Learned estimates of DFT results (not calculations):

formula; functional; minimum distance across the interface d_min [Å]
P4/nmm BiOF(001) on I-42d AgAlTe2(110); ML-r²SCAN+rVV10; 1.80
Zr (0001) (P63/mmc)/Ba2CaWO6 (101) (I4/m) interface, coincidence cell 3; ML-r²SCAN+rVV10; 2.09
TeO3 (12-32) (R-3c)/LiBr (100) (Fm-3m) interface; ML-r²SCAN+rVV10; 1.80
Cu2CdSnTe4 (001) (I-42m)/SrMg2Bi2 (0001) (P-3m1) interface, coincidence cell 2; ML-r²SCAN+rVV10; 2.65
AlGaN2 (010) (Pmc21) [wurtzite (10-10)]/RbO (011) (Immm) interface; ML-r²SCAN+rVV10; 2.82
RuAl (100) (Pm-3m)/VN (100) (Fm-3m) interface; ML-r²SCAN+rVV10; 2.00
YTaO4 (001) (P2/c)/BeTe (110) (F-43m) interface; ML-r²SCAN+rVV10; 1.56
B (01-12) (R-3m)/Mo (110) (Im-3m) interface; ML-r²SCAN+rVV10; 2.09
Im-3m Na(100) on Pm-3m BaZrO3(100), fit 2; ML-r²SCAN+rVV10; 2.41
R-3m KNdTe2(10-14) on P212121 As2O5(100); ML-r²SCAN+rVV10; 2.20
I-42m Zr3GeO8(001) on R-3c Al2O3(01-12); ML-r²SCAN+rVV10; 1.86
NiAs (10-11) (P63/mmc)/HfO2 (110) (Fm-3m) interface, coincidence cell 2; ML-r²SCAN+rVV10; 1.85